{"formula": "β-Al1.5Ga0.5O3/β-Al0.5In0.25Ga1.25O3 heterojunction, strained to β-Ga2O3 (001)", "xc": "an ML model of a dielectric-dependent hybrid+SOC", "remark": "this method failed a lab check", "conduction-band edge of β-Al0.5In0.25Ga1.25O3 above that of β-Al1.5Ga0.5O3 [eV]": -1.1}